Calculated results with some random noise added

{"compound": "β-Ga2O3", "system": "single Ca atom replacing Ga as a nearest neighbour of an empty Ga lattice site", "method": "approximate HSE06", "remark": "Ca_Ga–v_Ga(-3) may not be converged; Ca_Ga–v_Ga(-4) may not be converged; Ca_Ga–v_Ga can rearrange into a lower defect", "ε(-3/-4) − E_V [eV]": 2.58}
{"compound": "HfZrO4", "space_group": "Pc", "system": "Y_Hf substitution next to Y substituting for Zr, an ordered alloy", "method": "approximate HSE06", "0/-2 ionization level above the VBM [eV]": 0.67}
{"compound": "monoclinic HfO2", "space_group": "P21/c", "system": "S on O's site next to W on Hf's site", "method": "approximate HSE06", "remark": "a level of S_O–W_Hf may be missing", "ε(+2/+1) − E_V [eV]": 2.84}
{"compound": "4H-SiC", "system": "first-neighbour pair formed by a vacant Si site and P on the Si sublattice", "method": "approximate HSE06", "remark": "P_Si–v_Si can rearrange into a lower defect", "-1/-2 thermodynamic level (from VBM) [eV]": 2.26}
{"compound": "hexagonal La2O3", "system": "F_O substitutional defect in the first coordination shell of the Si-on-La substitution", "method": "approximate HSE06", "remark": "some electrons of F_O–Si_La(-5) may be the host's own; F_O–Si_La(-5) may not be converged; the host may rearrange around F_O–Si_La(-5)", "location of ε(0/-5) above the valence band edge [eV]": 4.46}
{"compound": "quartz (SiO2)", "space_group": "P3221", "system": "S_O substitution beside substitutional C on the Si sublattice", "method": "approximate HSE06", "remark": "C_Si–S_O can rearrange into a lower defect", "thermodynamic +1/0 level above the valence band [eV]": 1.77}
{"compound": "wurtzite GaN", "system": "Al_Ga-C_N complex", "method": "approximate HSE06", "transition level for 0/-1 relative to the VBM [eV]": 0.22}
{"compound": "m-ZrO2", "system": "Nb-on-Zr substitution in the first coordination shell of the Ca-on-Zr substitution", "method": "approximate HSE06", "remark": "the host may rearrange around Ca_Zr–Nb_Zr(+1)", "+1/-1 thermodynamic level (from VBM) [eV]": 0.86}
{"compound": "2H-WS2", "space_group": "P63/mmc", "system": "Cl replacing a S atom", "method": "approximate HSE06", "location of ε(+1/0) above the valence band edge [eV]": 1.1}
{"compound": "silicon", "system": "nearest-neighbour configuration of a single Sn atom replacing Si and a single N atom replacing Si", "method": "approximate HSE06", "transition level above valence band (0/-1) [eV]": 0.91}
{"compound": "cubic diamond (C)", "system": "nearest-neighbour configuration of substitutional Mg on the C site and B at a site normally held by C", "method": "approximate HSE06", "ε(+1/0) above the valence band maximum [eV]": 0.74}
{"compound": "wurtzite AlN", "space_group": "P63mc", "system": "S_N substitutional defect with Hf occupying one Al site as its nearest neighbour", "method": "approximate HSE06", "remark": "at or just beyond a band edge in HSE06", "E(0/-1) − E_VBM [eV]": 5.18}